The numbers that follow are not calculations or measurements: all are machine-learned estimates of what the specified method would give. Some random noise has been added.

Checked the ML-HSE06 defect-pair binding energy (all species neutral, positive for attraction) for one Zr atom in place of a host Si atom directly beside Sb at a site normally held by Si in SiGe, ordered as zinc blende (the real alloy is random) and got 0.3 eV.
The value we adopt for the ML-HSE06 total complex binding energy (summed formation energies of the neutral constituents minus that of the neutral cluster) of the Bi2P2V cluster in germanium is 6.5 eV.
What does ML-HSE06 give for the overall binding energy of a vacant site bordered by two N and one Mg in substitutional positions in Ge (Fd-3m) (remark: all defects neutral)? 4.8 eV.
The entry for the nearest-neighbour configuration of Zr at an interstitial site and La substituting for Si in SiGe, ordered as zinc blende (the real alloy is random) records the ML-HSE06 binding energy (energy released when two neutral defects form a neutral pair) as 2.4 eV.
Question: For a single C atom replacing Ge next to Be on a host lattice site in germanium, what is the binding energy (energy released when two neutral defects form a neutral pair) in ML-HSE06? Answer: 0.33 eV.
The table lists the ML-HSE06 binding energy (drop in energy from two distant neutral defects to one neutral pair) for S on the Ge sublattice paired with substitutional As on the Ge site at nearest-neighbour distance in Ge (Fd-3m) as about 1.0 eV.
As for substitutional Se on the Ge site adjacent to one Zr atom in an interstitial position in SiGe, ordered as zinc blende (the real alloy is random), the neutral-pair binding energy with ML-HSE06 comes out at 1.2 eV.
If ML-HSE06 is used for one Cl atom in an interstitial position adjacent to an extra F atom between lattice sites in Si, the resulting defect binding energy (pair and separate parts all uncharged, positive means bound) is about 0.9 eV.
Going by ML-HSE06, the interstitial binding energy (relative to the existing neutral cluster and a distant neutral interstitial, positive if bound) for a single Na interstitial added to a monovacancy with four S substituted in its first shell in Si (Fd-3m) should be 2.23 eV.
With ML-HSE06, the pairwise binding energy for Ga on the Ge sublattice with interstitial Au as its nearest neighbour in germanium (remark: all defects neutral) is 0.69 eV.
Our ML-HSE06 estimate of the neutral-pair binding energy for the first-neighbour pair formed by Br occupying one Si site and the Bi_Si substitutional defect in SiGe is about 0.85 eV.
